# Machine-learning estimates for possibly hypothetical materials (not first-principles results)

According to ML-hybrid DFT (HSE06), Li₁₁NaP₄ (space group Pm3̄m, cubic) has an estimated energy gap of 1.95 eV.

At the ML-HSE06+D3 level, CuVAlNb₄Te₈As (space group P1, triclinic) shows an estimated energy gap of 0.25 eV.

At the ML-hybrid DFT (HSE06) level, KLaMgTeO6 (space group R3) shows an estimated energy gap of 4.69 eV.

According to ML-HSEsol, Al₁₅CrSb₁₂As₄ (space group R3m, rhombohedral) has an estimated energy gap of 0.59 eV.

According to ML-hybrid DFT (HSE06), Sc₂Ac₃AsSe₆ (space group Cmc2₁, orthorhombic) has an estimated energy gap of 1.46 eV.

At the ML-hybrid DFT (HSE06) level, BaAsO₃F·2H₂O (space group P2₁/c, monoclinic) shows an estimated energy gap of 6.52 eV.

At the ML model of an optimally tuned hybrid with spin-orbit coupling level, HgSiN2 (space group Pna21) shows an estimated energy gap of 1.99 eV.

According to ML-hybrid DFT (HSE06), AlGaY₂S₆ (space group Fm3̄m, cubic) has an estimated energy gap of 0.99 eV.